Machine-learning estimates, not calculations

We ran ML-predicted r2SCAN+rVV10 on the rhombohedral NiS(11-20)/hexagonal SrAg5(0001) interface and found that its work of separation is 1.72 J/m².
When the monoclinic SrGa4O7(100)/hexagonal BaNiO3(10-10) interface is calculated with ML-predicted r2SCAN+rVV10, the work of separation is 1.24 J/m².
We ran ML-predicted r2SCAN+rVV10 on the trigonal Ta2C(10-10)/α-MoB(001) interface and found that its work of separation is 5.43 J/m².
When Os(0001) on SiO2(100) (rutile structure) is calculated with ML-predicted r2SCAN+rVV10 (remark: this method failed a lab check: a work of adhesion's change between two substrates), the work of separation is 0.46 J/m².
We ran ML-predicted r2SCAN+rVV10 on the interface between Bi(0001) and Na2O(110) (remark: this method failed a lab check: a work of adhesion's change between two substrates) and found that its work of separation is 0.5 J/m².
When the MoSi2-type TaNi2(110)/cubic MgSe(100) interface is calculated with ML-predicted r2SCAN+rVV10 (remark: this method failed a lab check: work of separation), the work of separation is 1.69 J/m².
We ran ML-predicted r2SCAN+rVV10 on the cubic Ni3Ge(100)/hexagonal BaNiO3(11-20) interface (remark: this method failed a lab check: work of separation) and found that its work of separation is 2.06 J/m².
When Pm-3m LaZn(100) on Fm-3m Cu(111) is calculated with ML-predicted r2SCAN+rVV10, the work of separation is 2.7 J/m².
When Fd-3m ScNi2(111) on P-6m2 MoP(10-10) is calculated with ML-predicted r2SCAN+rVV10, the work of separation is 3.9 J/m².
When the CsCl-type LiTl(100)/orthorhombic PdGe(111) interface is calculated with ML-predicted r2SCAN+rVV10, the work of separation is 2.02 J/m².
We ran ML-predicted r2SCAN+rVV10 on the fcc Th(100)/orthorhombic PbO(100) interface (remark: this method failed a lab check: work of separation) and found that its work of separation is 0.91 J/m².
We ran ML-predicted r2SCAN+rVV10 on the hexagonal Sc5Si3(0001)/cubic ZnS(111)B interface (remark: this method failed a lab check: work of separation) and found that its work of separation is 2.27 J/m².
We ran ML-predicted r2SCAN+rVV10 on the cubic Fe(110)/tetragonal Ba3In2O6(001) interface (remark: this method failed a lab check: work of separation) and found that its work of separation is 1.06 J/m².
When the fluorite CaF2(110)/perovskite GdGaO3(001) interface is calculated with ML-predicted r2SCAN+rVV10, the work of separation is 1.55 J/m².
When the cubic ScPt3(110)/tetragonal V3B2(100) interface is calculated with ML-predicted r2SCAN+rVV10, the work of separation is 5.39 J/m².
We ran ML-predicted r2SCAN+rVV10 on the cubic Ir(100)/α-SrTa2O6(100) interface (remark: this method failed a lab check: work of separation) and found that its work of separation is 1.21 J/m².
We ran ML-predicted r2SCAN+rVV10 on the bcc Ta(111)/rhombohedral RbHoSe2(10-14) interface (remark: this method failed a lab check: work of separation) and found that its work of separation is 1.42 J/m².
When the hexagonal Sc5Ge3(10-10)/spinel Mg2GeO4(110) interface is calculated with ML-predicted r2SCAN+rVV10 (remark: this method failed a lab check: work of separation), the work of separation is 3.32 J/m².
We ran ML-predicted r2SCAN+rVV10 on the fcc Ag(111)/B2 YAg(110) interface and found that its work of separation is 2.27 J/m².
When the cubic La(100)/orthorhombic FeAl3Si2(001) interface is calculated with ML-predicted r2SCAN+rVV10, the work of separation is 3 J/m².
When the orthorhombic CoB(210)/orthorhombic YGe3(010) interface is calculated with ML-predicted r2SCAN+rVV10, the work of separation is 3.33 J/m².
We ran ML-predicted r2SCAN+rVV10 on Fm-3m Ir(111) on P63mc Ru7B3(0001) and found that its work of separation is 5.25 J/m².
We ran ML-predicted r2SCAN+rVV10 on the orthorhombic CaH2(001)/cubic Ge(111) interface and found that its work of separation is 1.19 J/m².
When the cubic MgPd(100)/rhombohedral KHoS2(10-11) interface is calculated with ML-predicted r2SCAN+rVV10 (remark: this method failed a lab check: work of separation), the work of separation is 0.95 J/m².
When the WC-type MoP(10-10)/trigonal Co2AlSi2(0001) interface is calculated with ML-predicted r2SCAN+rVV10, the work of separation is 2.51 J/m².
We ran ML-predicted r2SCAN+rVV10 on the interface between Al3Sc(111) and PdSi(011) (remark: this method has passed no lab check, and failed one on pairs that react) and found that its work of separation is 2.57 J/m².
We ran ML-predicted r2SCAN+rVV10 on the CsCl-type ThTe(111)/tetragonal TiAl(110) interface and found that its work of separation is 2.04 J/m².
When the tetragonal NbPd3(112)/rhombohedral GaF3(0001) interface is calculated with ML-predicted r2SCAN+rVV10 (remark: this method failed a lab check: work of separation), the work of separation is 1.97 J/m².
We ran ML-predicted r2SCAN+rVV10 on the cubic Pd13Te3(111)/hexagonal NbSe2(0001) interface and found that its work of separation is 1.5 J/m².
When the cubic CdF2(111)/tetragonal Na2HgO2(001) interface is calculated with ML-predicted r2SCAN+rVV10, the work of separation is 0.51 J/m².
We ran ML-predicted r2SCAN+rVV10 on Pm-3m RuAl(110) on Pna21 BiInO3(010) (remark: this method failed a lab check: work of separation) and found that its work of separation is 2.15 J/m².
We ran ML-predicted r2SCAN+rVV10 on the zinc-blende AlSb(110)/rhombohedral AgScO2(01-12) interface and found that its work of separation is 0.64 J/m².